Properties predicted by machine learning for possibly hypothetical materials (not first-principles results)

GaPt₂ [#225] by ML-r2SCAN -> plasma energy ħω_p 7.28 eV
Tc₃K₂O₉ (110) [#197] by ML-RPBE -> N adsorption energy (RPBE) 0.89 eV
AlGaLa [#109] by ML-PBEsol -> resistivity ρ at 300 K 53 micro-ohm cm
MgLuCsTe₃ [#63] by ML-r2SCAN -> average electron effective mass 0.56 m₀
ZnIrRhSi [#216] by ML-r2SCAN -> plasma energy ħω_p 4.99 eV
CuZnMo3O8 [P63mc], (10-10) surface by ML-r²SCAN+U -> ionization potential (IP) 5.12 eV
Y2MgVO6 [R-3], (01-12) surface, from the bulk band edges by ML-r²SCAN+U -> ionization potential (IP) 3.88 eV
HfCu₂SrO₄ [#13] by ML-r2SCAN (remark: without LO-TO splitting) -> highest Γ-point phonon frequency 753 cm^-1
GaPd₂YSi (114) [#129] by ML-r2SCAN -> WF 4.10 eV
Fm-3m NaBr(100) on P63/mmc Zn(0001) by ML-r²SCAN+rVV10 (remark: this method failed a lab check) -> interfacial work of separation 0.37 J m⁻²
SnV₃ [#223] by ML-LDA -> shear modulus G 55 GPa
amorphous SiO2/HfO2 with an oxide layer of 75% Li and 25% Mo by ML-r2SCAN (remark: a learned potential made the glass; this method failed a lab check; the HfO2 is largely crystalline) -> ΔVT -0.866 V
PdAuSi₂ [#11], Au–Pd exchange defect, charge: 0 by ML-r2SCAN -> ΔE for site exchange of a nearby atom pair 0.29 eV
Hf₃Nb [#148] by ML-r2SCAN -> average linear thermal expansion coefficient at 300 K 6.8 ppm/K
TcH3C2O2Cl2 [P-1] by ML-HSE06 -> electronic dielectric constant 3.31
Au₂CoFe [#123] by ML-r2SCAN -> estimated energy gap 0.00 eV
AlGdBa₄O₈ [#10] by ML-r2SCAN -> average electron effective mass 1.19 m₀
NbBaO₂N [#123] by ML-r²SCAN+U (remark: without LO-TO splitting) -> highest Γ-point phonon frequency 662 cm^-1
crystalline MoVN₂/a-HfSiO₄, interfacial oxygen 2 nm⁻² by ML-r2SCAN (remark: a learned potential made the glass; this method failed a lab check) -> gate electrode EWF 4.90 eV
CuTe(001)/SrTiO₃(100) by ML-r²SCAN+rVV10 (remark: this method failed a lab check) -> interfacial work of separation 0.40 J m⁻²
Ir₆Ti₇B₈ [#175], diffusion of interstitial B, path: the easiest by ML-r²SCAN on a learned potential's paths -> diffusion barrier 1.00 eV
NaLi2La6U3F24 [P-3m1], Li migration by the interstitial mechanism, path: the easiest by ML-r²SCAN+rVV10 on a learned potential's paths -> diffusion barrier 0.76 eV
SmSbS3 [Pnma], (001) surface, from the bulk band edges by ML-r²SCAN+rVV10 (remark: 4f levels left out) -> ionization potential (IP) 5.92 eV
1L HfS₂ on a Ru(101̄0) electrode by ML-r²SCAN+rVV10 with HSE06 band edges (remark: this method failed a lab check) -> barrier height ΦBn 0.56 eV
amorphous Ta75Y25 oxide by ML-r²SCAN+rVV10 (remark: a learned potential made the glass) -> elastic modulus 96 GPa
SnS(100)/Cu₂ZnSiS₄(010) by ML-r²SCAN+rVV10 (remark: this method failed a lab check) -> interfacial work of separation 0.40 J m⁻²
Cd0.0625Mg0.9375S/AlAs0.5625P0.4375 on GaAs(001) by ML-HSE06+SOC (remark: this method failed a lab check) -> ΔEv (Cd₀.₀₆₂₅Mg₀.₉₃₇₅S relative to AlAs₀.₅₆₂₅P₀.₄₃₇₅) -1.94 eV
1L antimonene on a Ca₂N electrode by ML-r²SCAN+rVV10 with HSE06 band edges (remark: this method failed a lab check) -> barrier height ΦBn 0.63 eV
ThBa₆O₈ [#1] by ML-r2SCAN -> estimated energy gap 3.12 eV
BaSe(100)/trigonal SiO₂(101̄0) stack by ML-r²SCAN+rVV10 with HSE06 band edges -> ΔEv (BaSe relative to SiO₂) 2.92 eV
junction between Bi₀.₅Y₀.₅ScO₃ and Pb₀.₅Ba₀.₅ZrO₃ grown on SrSnO₃(001) by an ML model of a dielectric-dependent hybrid+SOC (remark: this method failed a lab check) -> ΔEv (Y₀.₅Bi₀.₅ScO₃ relative to Ba₀.₅Pb₀.₅ZrO₃) 0.25 eV
P-6m2 MoP(10-10) on Pca21 CoAsS(010) by ML-r²SCAN+rVV10 with HSE06 band edges (remark: this method failed a lab check) -> barrier height ΦBn 0.64 eV